{"compound": "La5N3Ga2", "space_group": "No. 199", "method": "ML-r²SCAN", "energy of formation [eV/atom]": -1.13}
{"compound": "V2Hf2BaO10", "space_group": "No. 216", "method": "ML-r²SCAN", "energy of formation [eV/atom]": -3.19}
{"compound": "CdTlSmNa2S4", "space_group": "No. 166", "method": "ML-r2SCAN+rVV10", "energy of formation [eV/atom]": -1.41}
{"compound": "ScNbFe", "space_group": "C2/m", "method": "ML-r²SCAN", "energy of formation [eV/atom]": 0.06}
{"compound": "C10H4F2", "space_group": "P21/c", "method": "ML-r2SCAN+rVV10", "energy of formation [eV/atom]": -0.15}
{"compound": "CuHgF4", "space_group": "No. 140", "method": "ML-r²SCAN", "energy of formation [eV/atom]": -1.75}
{"compound": "MgNd3SiGeSe9", "space_group": "No. 2", "method": "ML-r2SCAN+rVV10", "energy of formation [eV/atom]": -1.47}
{"compound": "Sc4InTe4S", "space_group": "P-1", "method": "ML-r²SCAN", "energy of formation [eV/atom]": -1.37}
{"compound": "Cr8CoMo2Ru", "space_group": "F-43m", "method": "ML-r²SCAN", "energy of formation [eV/atom]": 0.26}
{"compound": "BiRb2IO6", "space_group": "No. 14", "method": "ML-r²SCAN", "energy of formation [eV/atom]": -1.17}
{"compound": "Sn5Co4InZn7Y2", "space_group": "No. 38", "method": "ML-r²SCAN", "energy of formation [eV/atom]": -0.18}
{"compound": "SnKFrO3", "space_group": "No. 15", "method": "ML-r²SCAN", "energy of formation [eV/atom]": -1.74}
{"compound": "CoSrSiH", "space_group": "No. 8", "method": "ML-r²SCAN", "energy of formation [eV/atom]": -0.44}
{"compound": "WNiB", "space_group": "Pnma", "method": "ML-r²SCAN", "energy of formation [eV/atom]": -0.34}
{"compound": "FeTbLi3KH9", "space_group": "No. 166", "method": "ML-r²SCAN", "energy of formation [eV/atom]": -0.46}
{"compound": "Ga7Pt4La3", "space_group": "No. 38", "method": "ML-r2SCAN+rVV10", "energy of formation [eV/atom]": -0.94}
{"compound": "MoAlO5", "space_group": "No. 5", "method": "ML-r2SCAN+U+rVV10", "energy of formation [eV/atom]": -2.20}
{"compound": "MnPSe2I", "space_group": "No. 12", "method": "ML-r2SCAN+rVV10", "energy of formation [eV/atom]": -0.51}
{"compound": "PbRuI6", "space_group": "C2/c", "method": "ML-r2SCAN+rVV10", "energy of formation [eV/atom]": -0.30}
{"compound": "RuMg2Sr4O4", "space_group": "No. 139", "method": "ML-r2SCAN+rVV10", "energy of formation [eV/atom]": -2.16}
{"compound": "Mo8Hf3Pt", "space_group": "I4/mmm", "method": "ML-r²SCAN", "energy of formation [eV/atom]": -0.23}
{"compound": "SnZrF6", "space_group": "No. 13", "method": "ML-r2SCAN+rVV10", "energy of formation [eV/atom]": -3.47}
{"compound": "Cu8YBa2", "space_group": "No. 71", "method": "ML-r²SCAN", "energy of formation [eV/atom]": -0.01}
{"compound": "Mn2FeAs", "space_group": "Pmmm", "method": "ML-r²SCAN", "energy of formation [eV/atom]": -0.14}